Calculated results with some random noise added

formula  symmetry  system  theory  remark  result
2H-WSe2  -  Nb_W-V_Se pair  approximate HSE06  -  binding energy for all-neutral constituents 0.14 eV
β-Si3N4  -  Al_Si-O_i complex  approximate HSE06  -  binding energy in the neutral charge state 0.53 eV
zinc-blende GaAs  -  Be substituting for Ga directly beside substitutional Be on the Ga site  approximate HSE06  -  complex binding energy with E_F at the valence band's top -0.53 eV
wurtzite AlN  P63mc  Zn on Al's site next to Zn on Al's site  approximate HSE06  -  association energy for Zn_Al(0) + Zn_Al(+1) → Zn_Al–Zn_Al(+1) 0.22 eV
bulk hexagonal BN  -  vacant B site beside Al in place of one B atom  approximate HSE06  Al_B–v_B(0) has rearranged away from the named sites; v_B can rearrange into a lower defect  binding energy at E_F = the valence band's top 2.23 eV
zinc-blende GaP  -  O on P's site next to Si on Ga's site  approximate HSE06  -  association energy for O_P(+1) + Si_Ga(+1) → O_P–Si_Ga(+2) -0.04 eV
monoclinic HfO2  P21/c  La_Hf substitution next to the oxygen vacancy  approximate HSE06  -  pair binding energy at total charge -2 0.56 eV
bixbyite In2O3  -  Si_In-Sn_In pair  approximate HSE06  -  binding energy (positive if they attract) (Fermi level at mid-gap) -0.18 eV
cubic diamond (C)  -  first-neighbour pair formed by substitutional B on the C site and Ge on the C sublattice  approximate HSE06  -  reaction energy gain for B_C(-1) + Ge_C(0) + h⁺ → B_C–Ge_C(0) 0.6 eV
ZrSiO4  I41/amd  P on Si's site next to a vacancy of Zr  approximate HSE06  P_Si–v_Zr can rearrange into a lower defect; some electrons of P_Si(-3) may be the host's own; v_Zr(-4) may not be converged  binding energy evaluated at the host's own trapped electron's level -0.28 eV
monoclinic ZrO2  -  nearest-neighbour pair of the C_O substitutional defect and one Nb atom in place of a host Zr atom  approximate HSE06  -  binding energy associated with C_O(-2) + Nb_Zr(+1) → C_O–Nb_Zr(-1) 1.78 eV
A-type La2O3  -  F_O substitution paired with Zr in place of one La atom  approximate HSE06  a level of F_O(0) may be missing; a level of Zr_La(0) may be missing  charge-neutral pair binding energy 0.33 eV